BaCaH4O4 (Pm, monoclinic); ML-HSE06 hybrid DFT; electronic contribution to the dielectric constant 2.72
C4H3O2N2Cl (P21); ML-r2SCAN+rVV10; formation enthalpy -0.26 eV/atom
AgCuZrS3 (Cmcm, orthorhombic), (1 5 1) slab; ML-r2SCAN meta-GGA; valence band maximum below the vacuum level 5.43 eV
Rb4MgZnHg2F12 (R3m, rhombohedral); ML-HSE06 hybrid DFT; electronic contribution to the dielectric constant 2.34
Nb2CS2 contact to monolayer SnSe; ML-r2SCAN+rVV10 with HSE06 band edges (remark: this method failed a lab check); electron barrier height 1.57 eV
Cu3Au(111) on YF3(001) (β-YF3 structure); ML-r2SCAN+rVV10 (remark: this method failed a lab check); reversible work per unit area to separate the interface into two free surfaces 0.59 J m-2
Au (001) deposited on scheelite-structured CaWO4 (001); ML-r2SCAN+rVV10 (remark: this method failed a lab check); reversible work per unit area to separate the interface into two free surfaces 0.46 J m-2
PrHf3N4 (Cmmm); ML-r2SCAN meta-GGA; bulk modulus K 238 GPa
P4/nmm Bi2OS2 (001)/Cmcm Ca3VN3 (100) interface; ML-r2SCAN+rVV10 with HSE06 band edges; valence band offset E_v(Bi2OS2) − E_v(Ca3VN3) -0.85 eV
P63/mmc Zr(10-10) on Cmme Pb2OClF(111); ML-r2SCAN+rVV10 (remark: this method failed a lab check); work per unit area to separate the interface into two free surfaces 2.35 J m-2
Pm-3m KZnF3 (110)/Fm-3m Cs2TeCl6 (111) interface; ML-r2SCAN+rVV10 with HSE06 band edges; valence band offset E_v(KZnF3) − E_v(Cs2TeCl6) -2.10 eV
P4_2/nmc ZrO2 (001)/P4/nmm LaOF (100) interface; ML-r2SCAN+rVV10 with HSE06 band edges; valence band offset E_v(ZrO2) − E_v(LaOF) -1.03 eV
crystalline Co3Al on amorphous SiO2; ML-r2SCAN meta-GGA (remark: a learned potential made the glass); work of adhesion W_ad for rigid separation 0.89 J m-2
BeInScO4 (Cmcm, orthorhombic), neutral vacant Be site, Be-rich chemical potentials; ML-r2SCAN meta-GGA; formation energy E_f 7.83 eV
46.2SiO2·44SrO·9.9B2O3 glass; ML-r2SCAN+rVV10 (remark: a learned potential made the glass); density (d) 3.36 g/cm^3
CaLaGa3S7 (P2_1, monoclinic), B replacing S; ML-DD-RSH-CAM (remark: further charges may be stable); ε(0/1+) − E_v 1.85 eV